Estimates for ideal, clean interfaces

[ML-estimated r²SCAN+rVV10] Fm3̄m Ag(110)/Pnma YCuS₂(101) interface (remark: this method failed a lab check: work of separation): separation work = 1.04 J/m^2
[ML-estimated r²SCAN+rVV10] Fm3̄m VN(100)/Fm3̄m KCl(110) interface (remark: this method failed a lab check: work of separation): separation work = 0.37 J/m^2
[ML-estimated r²SCAN+rVV10] Pm-3m VTc(110) on I4/mcm Zr2Ni(101): separation work = 4.16 J/m^2
[ML-estimated r²SCAN+rVV10] Nb(110) on PbF2(111) (fluorite structure) (remark: this method failed a lab check: a work of adhesion's change between two substrates): ideal work of separation (W_sep) = 1.47 J/m^2
[ML-estimated r²SCAN+rVV10] Fm3̄m Rh(100)/P3̄m1 Co₂AlSi₂(0001) interface: separation work = 4.85 J/m^2
[ML-estimated r²SCAN+rVV10] P63/mmc Ti3Al(0001) on R-3m Bi2Se3(0001) (remark: this method failed a lab check: work of separation): separation work = 2.18 J/m^2
[ML-estimated r²SCAN+rVV10] R3̄m B₆As(101̄1)/Pm3̄m Rb₃AuO(110) interface: separation work = 0.53 J/m^2
[ML-estimated r²SCAN+rVV10] P21/m NbSe3(001) on P4mm BaTiO3(110) (remark: this method failed a lab check: work of separation): separation work = 0.64 J/m^2
[ML-estimated r²SCAN+rVV10] Pca2₁ ZrO₂(100)/R3̄m BaTiF₆(011̄2) interface: separation work = 1.16 J/m^2
[ML-estimated r²SCAN+rVV10] Pm-3n Mo3Ge(100) on Im-3m Li(110): separation work = 2.22 J/m^2
[ML-estimated r²SCAN+rVV10] film of Na(110) on TiAl-terminated Ti₃AlN(001) (remark: this method has passed no lab check, and failed one on pairs that react): ideal work of separation (W_sep) = 1.04 J/m^2
[ML-estimated r²SCAN+rVV10] I4/mmm Mn₃Ga(001)/C2/m AlNbO₄(201̄) interface (remark: this method failed a lab check: work of separation): separation work = 0.93 J/m^2